Surrogate-model predictions for known or invented materials (not calculations):

[ML-HSE06] Cu2HfTe3 (C2/m), Zn on Te's site (remark: further charges may be stable): (0/−1) thermodynamic transition level above the valence band edge = 0.4 eV
[ML-HSE06] Al2Se2O9 (No. 5), (001) facet, from the bulk band edges: ionization potential (IP) = 10.2 eV
[ML-r2SCAN] Mg2Ga2SnO7 (No. 165), Ga/Mg site exchange, charge: 0: total energy change on exchanging the positions of two nearby atoms = 0.7 eV
[ML-r2SCAN] Eu2Ir2O7 (Fd-3m): shear modulus μ = 86 GPa
[ML-r2SCAN] RbAlNH (P63mc): effective mass of electrons = 0.4 mₑ
[ML-r2SCAN] Cs6WP4 (P63mc): high-frequency dielectric constant ε_∞ = 5.5
[ML-r²SCAN+rVV10 with HSE06 band edges] AlN(10-10) on a Ho2O3(110) substrate (remark: 4f levels left out): valence band lineup (AlN measured from Ho2O3) = 1.1 eV
[ML-r2SCAN] MgCuAl (No. 74), (121) facet: WF = 4.1 eV
[ML-HSE06 + spin-orbit coupling] GaAs0.75P0.1875Sb0.0625/Si0.03125Ge0.96875 on GaAs(110) (remark: this method failed a lab check): conduction band lineup (Si0.03125Ge0.96875 measured from GaAs0.75P0.1875Sb0.0625) = -0.1 eV
[ML-r²SCAN+rVV10] Co(0001)/YB-terminated YB2(11−21) (remark: this method failed a lab check): W_sep = 3.5 J/m^2
[ML-r2SCAN] YNi2B (No. 180): shear modulus μ = 56 GPa
[ML-r²SCAN+rVV10] Er2AlSi3 (No. 69), (102) facet: WF = 4.1 eV
[ML-r²SCAN+rVV10] Pbam PbZrO3(001) on P-31c Ti3O(10-10) (remark: this method failed a lab check): W_sep = 3.2 J/m^2
[ML-r2SCAN] Hf4ScP5 (P-6m2): B_0 = 139 GPa
[ML-r2SCAN] HfFe3SnSb2 (No. 69): ω_p = 2.3 eV
[ML-r2SCAN] 44.9In2O3–33.3ZnO–21.7WO3 glass (mol%) (remark: a learned potential made the glass): static dielectric constant = 17